Estimates from a network trained on simulations for real and hypothetical materials (not calculations).

GaN (000-1) covered by Tb; ML-r2SCAN with HSE06 band edges (remark: this method failed a lab check; 4f levels left out); n-type Schottky barrier 0.38 eV
ZnTe (110) covered by ZrGe2; ML-r2SCAN with HSE06 band edges (remark: this method failed a lab check); n-type Schottky barrier 1.03 eV
Ni on H-terminated diamond(110); ML-r2SCAN with HSE06 band edges (remark: this method failed a lab check); n-type Schottky barrier 4.91 eV
InGaAs2 (001) covered by PtAl2; ML-r2SCAN with HSE06 band edges (remark: this method failed a lab check); n-type Schottky barrier -0.02 eV
V2AlC on diamond(001); ML-r2SCAN with HSE06 band edges (remark: this method failed a lab check); n-type Schottky barrier 3.90 eV
AlN (000-1) covered by NbIr; ML-r2SCAN with HSE06 band edges (remark: this method failed a lab check); n-type Schottky barrier 2.22 eV
H-terminated diamond (001) covered by ErBi; ML-r2SCAN with HSE06 band edges (remark: this method failed a lab check; 4f levels left out); n-type Schottky barrier 4.22 eV
4H-SiC (000-1) covered by TiSb2; ML-r2SCAN with HSE06 band edges (remark: this method failed a lab check); n-type Schottky barrier 1.41 eV
GaN (000-1) covered by Y3Si5; ML-r2SCAN with HSE06 band edges (remark: this method failed a lab check); n-type Schottky barrier 0.06 eV
Ca on AlGaN2(10-10); ML-r2SCAN with HSE06 band edges (remark: this method failed a lab check); n-type Schottky barrier 1.99 eV
β-Ga2O3 (010) covered by VPd2; ML-r2SCAN with HSE06 band edges (remark: this method failed a lab check); n-type Schottky barrier 0.41 eV
InGaAs2 (001) covered by TiOs; ML-r2SCAN with HSE06 band edges (remark: this method failed a lab check); n-type Schottky barrier -0.15 eV
GaN (10-10) covered by HfGa2; ML-r2SCAN with HSE06 band edges (remark: this method failed a lab check); n-type Schottky barrier 0.56 eV
Ga2AsP (001) covered by Mo2S3; ML-r2SCAN with HSE06 band edges (remark: this method failed a lab check); n-type Schottky barrier 1.19 eV
AlN (000-1) covered by PdSn3; ML-r2SCAN with HSE06 band edges (remark: this method failed a lab check); n-type Schottky barrier 3.07 eV
Mo3Si on AlN(0001); ML-r2SCAN with HSE06 band edges (remark: this method failed a lab check); n-type Schottky barrier 2.43 eV